Wherever a method is named below, the value is a machine-learned estimate of what it would give, not a calculation or measurement. Some random noise has been added.

In the case of Pb(001) on molybdenum disilicide-type WSi2(110) with an amount of H equivalent to 0.58 ML trapped beneath the film (remark: not checked against measurements), the relaxed work of separation (cost per unit area of detaching the film, with the impurity on the more favourable face) from ML-predicted r²SCAN is about 0.7 J/m².
Going by ML-predicted r2SCAN+rVV10, the impurity-modified work of separation for an interface holding an amount of P equivalent to 0.77 ML between Au(001) and Fe2P-type Pd2Si(0001) (remark: this method has passed no lab check, and failed one on pairs that react) should be 1.5 J/m².
The short answer is that the ML-predicted r2SCAN+rVV10 separation energy per unit area (after relaxation, impurity kept on the side that minimizes the energy) for the interface between Ru(0001) and γ-LiAlO2-type LiAlO2(100) containing Cl at 9.4 atoms per nm² (remark: this method failed a lab check: a work of adhesion's change between two substrates) is 0.4 J/m².
We report the ML-predicted r2SCAN+rVV10 work of adhesion (energy per area to part the interface into relaxed surfaces, leaving the impurity where the energy is lower) for Ag(001) bonded to Ta-terminated TaN(0001) (ε-TaN type) with F at 0.87 monolayer coverage in between (remark: this method has passed no lab check, and failed one on pairs that react) as about 0.42 J/m².
Applied to the Sr(001)/Ti-terminated aluminium diboride-type TiB2(0001) stack with 4.5 atoms of C per square nanometre between the layers (remark: this method has passed no lab check, and failed one on pairs that react), ML-predicted r2SCAN+rVV10 gives the film-substrate work of separation (including relaxation, with the impurity remaining on the surface where it is more stable) as 1.9 J/m².
The relaxed work of separation (impurity left on the energetically preferred surface) that ML-predicted r²SCAN assigns to the Cu(001)/TiO2-terminated cubic perovskite-type BaTiO3(001) interface with 5.0 Si atoms per square nanometre (remark: not checked against measurements) is 1.2 J/m².
The ML-predicted r2SCAN+rVV10 value of the relaxed work of adhesion for an interface holding S at a dose of 1.0e15 cm^-2 between Ir(111) and ilmenite-type ZnTiO3(0001) (remark: this method failed a lab check: a work of adhesion's change between two substrates) is 0.5 J/m².
Property: work of separation (relaxed separated slabs minus the joined interface, per unit area, with the impurity on its preferred side); system: Ni(111) on rutile-type RuO2(110) with 0.40 ML of Si between them (remark: this method has passed no lab check, and failed one on pairs that react); ML-predicted r2SCAN+rVV10 value: about 3.4 J/m².
In this work, the relaxed separation work (lower of the values for leaving the impurity on the film or on the substrate) for the Rh(001)/B-terminated aluminium diboride-type NbB2(0001) interface with B at 7.7 atoms per nm² (remark: this method has passed no lab check, and failed one on pairs that react) at the ML-predicted r2SCAN+rVV10 level is about 3.0 J/m².
